ML estimates (not first-principles results).

orthorhombic Co2MnTi2Te7 in Pnn2
functional: ML-r2SCAN
E_form: -0.51 eV per atom

monoclinic Ga2ZnSe2S2 in C2
functional: ML-r2SCAN
electronic part of the relative permittivity at the r²SCAN level: 6.13